Learned estimates of DFT results for real and hypothetical materials (not calculations).

Crystal & Functional & Remark & Electron barrier [eV] \\
\hline
film of amorphous Ba0.4Mg0.6O on GaN & ML-r2SCAN with hybrid band edges & a learned potential made the glass; this method failed a lab check & 1.23 \\
film of amorphous LaP0.14O1.29 on GaN & ML-r2SCAN with hybrid band edges & a learned potential made the glass; this method failed a lab check & 1.46 \\
film of amorphous Hf0.6Al0.4O1.8 on 1L WS2 & ML-r2SCAN with hybrid band edges & a learned potential made the glass; this method failed a lab check & 1.97 \\
amorphous Si1O0.8N0.8 on InGaAs2 & ML-r2SCAN with hybrid band edges & a learned potential made the glass; this method failed a lab check & 3.76 \\
film of amorphous La0.9Tm0.1O1.5 on GaN & ML-r2SCAN with hybrid band edges & a learned potential made the glass; this method failed a lab check; 4f levels left out & 1.66 \\
film of amorphous Be0.5Hf0.5O0.91P0.39 on GaAs & ML-r2SCAN with hybrid band edges & a learned potential made the glass; this method failed a lab check & 1.54 \\
film of amorphous Si0.2Hf0.8O2 on 4H-SiC & ML-r2SCAN with hybrid band edges & a learned potential made the glass; this method failed a lab check & 1.24 \\
film of amorphous Ga0.9Ta0.1O1.6 on 1L MoSe2 & ML-r2SCAN with hybrid band edges & a learned potential made the glass; this method failed a lab check & 0.02 \\
film of amorphous LaN0.39O0.91 on GaN & ML-r2SCAN with hybrid band edges & a learned potential made the glass; this method failed a lab check & 0.48 \\
amorphous Ta2Se5 on InAlAs2 & ML-r2SCAN with hybrid band edges & a learned potential made the glass; this method failed a lab check & 0.96 \\
film of amorphous Hf0.6Mg0.4N1.6 on GaN & ML-r2SCAN with hybrid band edges & a learned potential made the glass; this method failed a lab check & 0.21 \\
film of amorphous Ti0.6Ca0.4O1.6 on GaSb & ML-r2SCAN with hybrid band edges & a learned potential made the glass; this method failed a lab check & 1.49 \\
amorphous La2Hf2O7 on GaN & ML-r2SCAN with hybrid band edges & a learned potential made the glass; this method failed a lab check & 1.84 \\
film of amorphous Ta0.8Si0.2O2.06N0.23 on GaN & ML-r2SCAN with hybrid band edges & a learned potential made the glass; this method failed a lab check & 1.23 \\
film of amorphous Pr0.7Nd0.3O1.5 on 1L WSe2 & ML-r2SCAN with hybrid band edges & a learned potential made the glass; this method failed a lab check; 4f levels left out & 2.86 \\
film of amorphous Ta0.7La0.3O1.89N0.21 on 1L MoS2 & ML-r2SCAN with hybrid band edges & a learned potential made the glass; this method failed a lab check & 1.82 \\